Pd₂Ge (No. 139), neutral vacant Ge site, Ge-rich conditions by ML-r2SCAN -> defect formation enthalpy ΔHf 1.60 eV
Ta(110) deposited on LaPO₄(010) by ML-r2SCAN+rVV10 with HSE06 band edges -> Ec − EF at the interface 2.89 eV
Sc2Tc2O7 (C2/m) by ML-HSE06, on the structure from r2SCAN -> optical dielectric constant ε∞ calculated with HSE06 5.47
ordered GaSb₀.₂₅P₀.₇₅ (No. 121), (103) surface, from the bulk band edges by ML-r2SCAN+rVV10 -> E_vac − E_VBM 5.16 eV
amorphous Zr₀.₈Al₀.₂O₁.₉/GaAs interface by ML-r2SCAN with hybrid band edges (remark: a learned potential made the glass; this method failed a lab check) -> electron injection barrier 1.69 eV
amorphous (Al₂O₃)₀.₆₄(TiO₂)₀.₂₄₆(La₂O₃)₀.₁₁₄ by ML-r2SCAN+rVV10 (remark: a learned potential made the glass) -> tensile modulus 132 GPa
Mg₃Cr₂S₈ (No. 9) by ML-r2SCAN+U -> shear modulus G 20.7 GPa
Ac2In(SH)S4 (Cmc21), (100) surface, from the bulk band edges by ML-r2SCAN+rVV10 -> E_vac − E_VBM 5.36 eV
Pnma YF3(101) on I-42d CuAlS2(101), fit 2 by ML-r2SCAN+rVV10 (remark: this method failed a lab check) -> interface separation energy 0.86 J/m2
CdZnPoAs (No. 19), (001) surface by ML-r2SCAN -> E_vac − E_VBM 4.85 eV
amorphous Ag₅Te₄₀S₅₅ (at.%) by ML-r2SCAN (remark: a learned potential made the glass) -> DC dielectric constant 20.9
CrI₂Cl (No. 12) by ML-r2SCAN+rVV10 -> bulk modulus B0 17.6 GPa
BaCo₃Al₂Si₂O₁₀F₂ (No. 2) by ML-HSE06 -> estimated bandgap energy 4.56 eV
Mg5NiAg (P4/mmm) by ML-r2SCAN -> bulk modulus B0 54 GPa
TaPd₂Au₆ (No. 12), (110) surface by ML-r2SCAN -> γ_surf 1.24 J/m2
Sr₂V₂O₇ (No. 12), Te-for-O substitution by ML-r2SCAN with HSE06 band edges (remark: further charges may be stable) -> (+/0) thermodynamic transition level above the valence band edge 2.40 eV
DyCu₇P₂₈S₂₂I₇Cl (No. 64) by ML-r2SCAN+rVV10 -> mh* 2.95 mₑ
ordered Ba₆.₅Ca₁.₅GaNi₂ (No. 127) by ML-r2SCAN+rVV10 -> plasma frequency 1.39 eV
Y₅As₃ (No. 193) by ML-r2SCAN -> plasma frequency 2.35 eV
amorphous Ge35As5Te25Se35 by ML-r2SCAN (remark: a learned potential made the glass) -> DC dielectric constant 15.9
SrHg₃At₈ (No. 221) by ML-r2SCAN -> conduction-band effective mass 0.146 mₑ
InₓAl₁₋ₓP (x = 0.6875)/Al₀.₆₈₇₅Ga₀.₃₁₂₅P₀.₂₅Sb₀.₇₅ heterostructure on a (001) AlP substrate by ML-HSE06+SOC (remark: this method failed a lab check) -> VBM of In₀.₆₈₇₅Al₀.₃₁₂₅P relative to Al₀.₆₈₇₅Ga₀.₃₁₂₅P₀.₂₅Sb₀.₇₅ -1.17 eV
GaAs₁₋ₓPₓ (x = 0.125)/GaAs₁₋ₓPₓ (x = 0.6875) heterostructure on a (001) In₀.₈₁₂₅Al₀.₁₈₇₅P substrate by ML-HSE06+SOC (remark: this method failed a lab check) -> VBM of GaAs₀.₈₇₅P₀.₁₂₅ relative to GaAs₀.₃₁₂₅P₀.₆₈₇₅ 0.12 eV
Mn₂PdPt (No. 139), (001) surface by ML-r2SCAN -> OH adsorption energy using the regularized-restored SCAN (r²SCAN) functional -0.84 eV